{"formula": "Ga0.4375Al0.5625N/In0.1875Al0.3125Ga0.5N heterostructure (substrate: GaN(0001))", "xc": "ML-HSE06+SOC", "remark": "this method failed a lab check", "band offset CBM(In0.1875Al0.3125Ga0.5N) − CBM(Al0.5625Ga0.4375N) [eV]": -0.84}
{"formula": "gold", "case": "dilute Ta dopant", "xc": "ML-r²SCAN", "solution energy relative to the elemental solute [eV]": 0.41}
{"formula": "LaMg4Ni", "sg": "P-62m", "case": "(11-21) surface", "xc": "ML-r²SCAN", "r²SCAN ΔE_ads(S) [eV]": -3.11}
{"formula": "Ti3Cr3N", "sg": "#227", "xc": "ML-r²SCAN", "predicted band gap [eV]": 0.00}
{"formula": "Ca5SnO6", "sg": "#12", "xc": "ML-r²SCAN", "static k value": 27.7}
{"formula": "amorphous HfO2–Ni3Zr interface", "xc": "ML-r²SCAN", "remark": "a learned potential made the glass", "work of separation W_sep without relaxation [J/m^2]": 2.84}
{"formula": "ordered CuAlTe1.5Se0.5", "sg": "#5", "case": "oxygen incorporated on the tellurium sublattice (O_Te)", "xc": "ML-r2SCAN+rVV10 with HSE06 band edges", "remark": "further charges may be stable", "acceptor ionization energy (-1/0) [eV]": 1.45}
{"formula": "1L PtTe2 contacted by ZrN(100)", "xc": "ML-r2SCAN+rVV10 with HSE06 band edges", "remark": "this method failed a lab check", "n-type barrier height [eV]": 0.60}
{"formula": "cubic BAs(111)B on top of monoclinic InTaO4(110)", "xc": "ML-r2SCAN+rVV10 with HSE06 band edges", "band offset VBM(BAs) − VBM(InTaO4) [eV]": 4.08}
{"formula": "Cr2BiP2IrS9", "sg": "Amm2", "xc": "ML-r²SCAN", "hole effective mass [mₑ]": 3.5}
{"formula": "ZrIr5Si", "sg": "P4/mmm", "case": "(111) surface", "xc": "ML-r²SCAN", "surface formation energy [J/m^2]": 2.56}
{"formula": "Ca2HgH6S6", "sg": "#58", "xc": "ML-r²SCAN", "predicted band gap [eV]": 2.71}
{"formula": "Hg0.5625Zn0.4375Se/Hg0.1875Mg0.8125Se on InP(001)", "xc": "ML-HSE06+SOC", "remark": "this method failed a lab check", "band offset CBM(Hg0.1875Mg0.8125Se) − CBM(Hg0.5625Zn0.4375Se) [eV]": 1.01}
{"formula": "ZnSe0.8125S0.1875/GaP0.125As0.875 heterostructure (substrate: Si0.75Ge0.25(001))", "xc": "ML-HSE06+SOC", "remark": "this method failed a lab check", "band offset VBM(ZnS0.1875Se0.8125) − VBM(GaAs0.875P0.125) [eV]": -0.95}
{"formula": "WN/Si(001) contact, with Mo segregation", "xc": "ML-r2SCAN with HSE06 band edges", "remark": "this method failed a lab check", "n-type barrier height [eV]": 0.41}
{"formula": "CdTe/GaSb0.4375As0.5625 heterostructure (substrate: GaSb(001))", "xc": "ML-HSE06+SOC", "remark": "this method failed a lab check", "band offset CBM(GaAs0.5625Sb0.4375) − CBM(CdTe) [eV]": -0.56}